* Sr2Y2S5 in P2_1/m, Y-on-Sr antisite defect (YSr), growth conditions most conducive to defect formation: ML-r²SCAN+rVV10 with HSE06 band edges (remark: further charges may be stable) formation energy with Fermi level in mid gap -0.92 eV
* SrLaGa3O7 in Cmm2, Zr-for-La substitution (ZrLa), growth conditions most conducive to defect formation: ML-r²SCAN with HSE06 band edges (remark: further charges may be stable) formation energy with Fermi level in mid gap 0.55 eV
* Li2ZnSe2 in P3m1, Sb-for-Se substitution (SbSe): an ML model of the study of a defect (r²SCAN+rVV10, against HSE06's band edges) (remark: further charges may be stable) defect's formation energy in mid-gap, under the growth that favours it 1.18 eV
* Zn4V2O9 in P2_1, Li-for-Zn substitution (Li_Zn), growth conditions most conducive to defect formation: ML-r²SCAN with HSE06 band edges (remark: further charges may be stable) formation energy with Fermi level in mid gap 0.55 eV
* Cd2SnSiP4 in I-4, Mn-for-Sn substitution (MnSn): an ML model of the study of a defect (r²SCAN, against HSE06's band edges) (remark: further charges may be stable) defect's formation energy in mid-gap, under the growth that favours it 1.01 eV
* Li2MgSi in P-43m, B-for-Si substitution (BSi), growth conditions most conducive to defect formation: ML-r²SCAN with HSE06 band edges (remark: further charges may be stable) formation energy with Fermi level in mid gap 1.78 eV
* MgHg2Be2Se5 in I-4m2, H at an interstitial site (H_i): an ML model of the study of a defect (r²SCAN+rVV10, against HSE06's band edges) (remark: further charges may be stable) defect's formation energy in mid-gap, under the growth that favours it 1.39 eV
* SiO2 in C2/c, H at an interstitial site (H_i): an ML model of the study of a defect (r²SCAN, against HSE06's band edges) (remark: further charges may be stable) defect's formation energy in mid-gap, under the growth that favours it 1.98 eV
* Ra2ScInS5 in Cmc2_1, In-on-Sc antisite defect (InSc), growth conditions most conducive to defect formation: ML-r²SCAN+rVV10 with HSE06 band edges (remark: further charges may be stable) formation energy with Fermi level in mid gap 0.22 eV
* Rb2AgAlSb2 in Ibam, Rb-site vacancy (VRb), growth conditions most conducive to defect formation: ML-r²SCAN+rVV10 with HSE06 band edges (remark: further charges may be stable) formation energy with Fermi level in mid gap 0.14 eV
* MgZnS2 in Pmn21, Li on Mg's site: an ML model of the study of a defect (r²SCAN+rVV10, against HSE06's band edges, with one trapped carrier's self-interaction removed) (remark: further charges may be stable) defect's formation energy in mid-gap, under the growth that favours it -0.05 eV
* Ca2Sc2O5 in Ima2, Ca-on-Sc antisite defect (CaSc), growth conditions most conducive to defect formation: ML-r²SCAN with HSE06 band edges (remark: further charges may be stable) formation energy with Fermi level in mid gap -0.03 eV
* sphene (CaTiSiO5) in C2/c, Pb-for-Ti substitution (PbTi), growth conditions most conducive to defect formation: ML-r²SCAN with HSE06 band edges (remark: further charges may be stable) formation energy with Fermi level in mid gap 1.27 eV
* InGa2Te3 in C2/m, O on Te's site, in the growth that favours it most: ML-r²SCAN+rVV10 with HSE06 band edges (remark: further charges may be stable) formation energy with Fermi level in mid gap 1.32 eV
* ScTaO4 in P2/c, Ti-for-Ta substitution (TiTa): an ML model of the study of a defect (r²SCAN, against HSE06's band edges, with one trapped carrier's self-interaction removed) (remark: further charges may be stable) defect's formation energy in mid-gap, under the growth that favours it -0.04 eV
* Ba3Sc4O9 in P6_322, H at an interstitial site (H_i), growth conditions most conducive to defect formation: ML-r²SCAN with HSE06 band edges (remark: further charges may be stable) formation energy with Fermi level in mid gap 0.70 eV
* BaSb2B2O7 in R32, Au-for-Ba substitution (AuBa), growth conditions most conducive to defect formation: ML-r²SCAN with HSE06 band edges (remark: further charges may be stable) formation energy with Fermi level in mid gap 3.13 eV
* C8H8N2 in P2_12_12_1, N-on-H antisite defect (NH), growth conditions most conducive to defect formation: ML-r²SCAN with HSE06 band edges (remark: further charges may be stable) formation energy with Fermi level in mid gap 0.65 eV
* BaTm2O4 in P-6, H at an interstitial site (H_i): an ML model of the study of a defect (r²SCAN, against HSE06's band edges) (remark: further charges may be stable) defect's formation energy in mid-gap, under the growth that favours it 0.48 eV
* Al11O15N in P1, Mg-for-Al substitution (MgAl), growth conditions most conducive to defect formation: ML-r²SCAN with HSE06 band edges (remark: further charges may be stable) formation energy with Fermi level in mid gap 1.07 eV
* Al24MoW3O48 in P-4, Mg on Al's site, in the growth that favours it most: ML-r²SCAN+rVV10 with HSE06 band edges (remark: further charges may be stable) formation energy with Fermi level in mid gap 1.04 eV
* MgZn2O3 in Cc, Mg on Zn's site, in the growth that favours it most: ML-r²SCAN+rVV10 with HSE06 band edges (remark: further charges may be stable) formation energy with Fermi level in mid gap 0.15 eV
* Ba2ZnS3 in Pnma, Zn-on-S antisite defect (ZnS), growth conditions most conducive to defect formation: ML-r²SCAN with HSE06 band edges (remark: further charges may be stable) formation energy with Fermi level in mid gap 1.76 eV
* MgGeP2 in Pbca, Cu on Mg's site: an ML model of the study of a defect (r²SCAN, against HSE06's band edges, with one trapped carrier's self-interaction removed) (remark: further charges may be stable) defect's formation energy in mid-gap, under the growth that favours it 0.73 eV
* Mg2V2O7 in P2_1/c, Mo-for-vanadium substitution (Mo_V), growth conditions most conducive to defect formation: ML-r²SCAN with HSE06 band edges (remark: further charges may be stable) formation energy with Fermi level in mid gap -0.44 eV
* InAlAs2 in P-4m2, interstitial Fe, in the growth that favours it most: ML-r²SCAN+rVV10 with HSE06 band edges (remark: further charges may be stable) formation energy with Fermi level in mid gap 2.24 eV
* Ra3Cr2S6 in R-3c, B at an interstitial site (B_i), growth conditions most conducive to defect formation: ML-r²SCAN+rVV10 with HSE06 band edges (remark: further charges may be stable) formation energy with Fermi level in mid gap 2.31 eV
* SrHf4Co3N8 in P4/nmm, Fe-for-Hf substitution (FeHf), growth conditions most conducive to defect formation: ML-r²SCAN with HSE06 band edges (remark: further charges may be stable) formation energy with Fermi level in mid gap 1.96 eV
* scheelite CaWO4, O-site vacancy (VO), growth conditions most conducive to defect formation: ML-r²SCAN with HSE06 band edges (remark: further charges may be stable) formation energy with Fermi level in mid gap 1.32 eV
* CsNb4Br11 in Pmma, O on Br's site, in the growth that favours it most: ML-r²SCAN+rVV10 with HSE06 band edges (remark: further charges may be stable) formation energy with Fermi level in mid gap 1.00 eV
* CaCdTe2 in I-42d, Cd-site vacancy (VCd), growth conditions most conducive to defect formation: ML-r²SCAN+rVV10 with HSE06 band edges (remark: further charges may be stable) formation energy with Fermi level in mid gap 1.37 eV
* MgZnSi2As4 in I-4, Li-for-Zn substitution (LiZn): an ML model of the study of a defect (r²SCAN, against HSE06's band edges, with one trapped carrier's self-interaction removed) (remark: further charges may be stable) defect's formation energy in mid-gap, under the growth that favours it 0.18 eV